Q: What does ML-r2SCAN+rVV10 give for Pnma LaAsTe(001) on R-3m RbDyS2(10-11) (remark: this method failed a lab check)?
A: The work of separation is 0.62 J/m².

Task: estimate the ML-r2SCAN+rVV10 result for orthorhombic BaCu2Se2(001) on top of cubic Si(100) (remark: this method failed a lab check).
Answer: work of separation 1.96 J/m²

Q: What does ML-r2SCAN+rVV10 give for tetragonal Sn(110) on top of cubic K2O(111) (remark: this method failed a lab check)?
A: The work of separation is 0.47 J/m².

Task: estimate the ML-r2SCAN+rVV10 result for monoclinic Nb2Se(001) on top of spinel ZnRh2O4(100) (remark: this method failed a lab check).
Answer: work of separation 2.56 J/m²

Task: estimate the ML-r2SCAN+rVV10 result for Fm-3m LiH(100) on P-3m1 Ge2As2Te5(0001) (remark: this method failed a lab check).
Answer: work of separation 0.27 J/m²

Task: estimate the ML-r2SCAN+rVV10 result for fcc Rh(110) on top of orthorhombic Cu2SnTe3(010) (remark: this method failed a lab check).
Answer: work of separation 2.69 J/m²

Q: What does ML-r2SCAN+rVV10 give for monoclinic ZrO2(110) on top of hexagonal AlN(10-10) (remark: this method failed a lab check)?
A: The work of separation is 2.22 J/m².

Q: What does ML-r2SCAN+rVV10 give for F-43m SiGe(110) on I4mm BaSrTi2O6(100) [perovskite (110)] (remark: this method failed a lab check)?
A: The work of separation is 1.71 J/m².

Task: estimate the ML-r2SCAN+rVV10 result for hexagonal PtSn(10-10) on top of orthorhombic LaGaO3(001) (remark: this method failed a lab check).
Answer: work of separation 0.99 J/m²

Task: estimate the ML-r2SCAN+rVV10 result for P63/mmc BN(0001) on Fm-3m NiSi2(111) (remark: this method failed a lab check).
Answer: work of separation 0.38 J/m²

Q: What does ML-r2SCAN+rVV10 give for half-Heusler DyNiSb(110) on top of tetragonal CuAlS2(101) (remark: this method failed a lab check)?
A: The work of separation is 1.37 J/m².

Q: What does ML-r2SCAN+rVV10 give for trigonal Sc2C(0001) on top of cubic BaZrO3(110) (remark: this method failed a lab check)?
A: The work of separation is 1.96 J/m².

Task: estimate the ML-r2SCAN+rVV10 result for rutile IrO2(100) on top of cubic SrSe(100) (remark: this method failed a lab check).
Answer: work of separation 1.27 J/m²

Q: What does ML-r2SCAN+rVV10 give for Pm-3m SrTl(100) on P63/m Ba4Ta2O9(0001) (remark: this method failed a lab check)?
A: The work of separation is 0.83 J/m².

Task: estimate the ML-r2SCAN+rVV10 result for P213 PtAl(110) on I4/mmm NbPd3(001) (remark: this method failed a lab check).
Answer: work of separation 4.05 J/m²

Task: estimate the ML-r2SCAN+rVV10 result for MAX-phase Zr2InN(0001) on top of zircon-type HfSiO4(100) (remark: this method failed a lab check).
Answer: work of separation 1.94 J/m²

Q: What does ML-r2SCAN+rVV10 give for cubic LiBr(100) on top of cubic BaSnO3(110) (remark: this method failed a lab check)?
A: The work of separation is 0.76 J/m².

Q: What does ML-r2SCAN+rVV10 give for rhombohedral Sr2NBr(10-11) on top of δ-Ni2Si(100) (remark: this method failed a lab check)?
A: The work of separation is 1.41 J/m².

Q: What does ML-r2SCAN+rVV10 give for MAX-phase Ti2AlN(0001) on top of tetragonal SrMoO4(101) (remark: this method failed a lab check)?
A: The work of separation is 1.92 J/m².

Q: What does ML-r2SCAN+rVV10 give for cubic GaSb(110) on top of orthorhombic Cu2SnTe3(121) (remark: this method failed a lab check)?
A: The work of separation is 0.97 J/m².

Q: What does ML-r2SCAN+rVV10 give for AuCu3-type TmIn3(100) on top of tetragonal AgGaS2(110) (remark: this method failed a lab check)?
A: The work of separation is 1.43 J/m².

Task: estimate the ML-r2SCAN+rVV10 result for C15 NdPt2(111) on top of rock-salt ThP(100) (remark: this method failed a lab check).
Answer: work of separation 2.22 J/m²

Q: What does ML-r2SCAN+rVV10 give for hexagonal Zr(0001) on top of orthorhombic RuAs2(101) (remark: this method failed a lab check)?
A: The work of separation is 4.15 J/m².

Q: What does ML-r2SCAN+rVV10 give for tetragonal YSi2(103) on top of β-WP2(010), lattice match 3 (remark: this method failed a lab check)?
A: The work of separation is 1.42 J/m².

Task: estimate the ML-r2SCAN+rVV10 result for rhombohedral CuInO2(01-12) on top of orthorhombic RuAs2(010) (remark: this method failed a lab check).
Answer: work of separation 0.98 J/m²

Task: estimate the ML-r2SCAN+rVV10 result for zinc-blende ZnTe(110) on top of orthorhombic RuAs2(010) (remark: this method failed a lab check).
Answer: work of separation 0.82 J/m²

Task: estimate the ML-r2SCAN+rVV10 result for orthorhombic YSi(010) on top of rhombohedral Sb2TeSe2(0001) (remark: this method failed a lab check).
Answer: work of separation 1.23 J/m²

Task: estimate the ML-r2SCAN+rVV10 result for orthorhombic As2SO6(001) on top of orthorhombic SiSe2(110), lattice match 2 (remark: this method failed a lab check).
Answer: work of separation 0.13 J/m²

Q: What does ML-r2SCAN+rVV10 give for cubic Rb2Se(110) on top of tetragonal ZnGa2Se4(100) (remark: this method failed a lab check)?
A: The work of separation is 0.42 J/m².

Q: What does ML-r2SCAN+rVV10 give for I4/mmm HfH2(101) on P42/nmc HgI2(001) (remark: this method failed a lab check)?
A: The work of separation is 0.84 J/m².

Task: estimate the ML-r2SCAN+rVV10 result for cubic NaCl(110) on top of orthorhombic GeSe(100) (remark: this method failed a lab check).
Answer: work of separation 0.27 J/m²

Task: estimate the ML-r2SCAN+rVV10 result for rhombohedral LaAlO3(10-14) on top of orthorhombic ZrPtGe(001) (remark: this method failed a lab check).
Answer: work of separation 1.91 J/m²